These calculated values have been blurred a little, so none is exact

crystal, space group, case, method, remark, result
HfZrO4, Pc, "Mg_Hf substitution, an ordered alloy", approximate HSE06, the host may rearrange around Mg_Hf(+1); a lower state of Mg_Hf(+1) may be missing; the host may rearrange around Mg_Hf(0), charge transition level (+1/0) below the conduction band minimum 4.6 eV
Si2N2O, Cmc21, aluminum on the silicon site next to a nitrogen vacancy, approximate HSE06, Al_Si–v_N can rearrange into a lower defect, 0/-1 thermodynamic level below the CBM 2.07 eV
monoclinic HfO2, -, Sn at a site normally held by Hf adjacent to substitutional N on the O site, approximate HSE06, -, depth of the +4/+2 level below the CBM 4.37 eV
monoclinic ZrO2, -, Ge on Zr's site, approximate HSE06, -, transition level below conduction band (+1/0) 4.7 eV